Estimates from a network trained on simulations for known or invented materials (not calculations):

crystal & symmetry & functional & modulus of hydrostatic compression [GPa] \\
\hline
Ti5ON3 & R-3m & ML-r2SCAN+rVV10 & 239 \\
Fe5Ru2 & C2/m & ML-DFT-r2SCAN & 202 \\